Neural-network predictions for possibly hypothetical materials

Sr0.5Ca0.5TiO3/K0.5Ag0.5NbO3 on LaGaO3(001); an ML model of a dielectric-dependent hybrid + spin-orbit coupling (remark: this method failed a lab check); conduction-band edge of K0.5Ag0.5NbO3 above that of Sr0.5Ca0.5TiO3 -0.73 eV
AcRhZr3 (I4mm); ML-r²SCAN; incompressibility 79 GPa
YGaPdSi2 (I-4m2); ML-r²SCAN; shear modulus 42.9 GPa
Mn in Ag at 700 K; ML-r²SCAN; Gibbs free energy of grain boundary segregation -0.01 eV
F-43m GaSb(100) on Pbca HfO2(010); ML-r²SCAN+rVV10 with HSE06 band edges; valence-band edge of GaSb above that of HfO2 4.77 eV
Ce12Bi2TeAs4PdS7 (P3m1); ML-r²SCAN+rVV10; E_f -1.88 eV atom⁻¹
Ca23SnW7ZrO48 (P-1); ML-r²SCAN; E_f -3.05 eV atom⁻¹
RhTe deposited on AlSb (110); ML-r²SCAN with HSE06 band edges (remark: this method failed a lab check); ΦBn 1.05 eV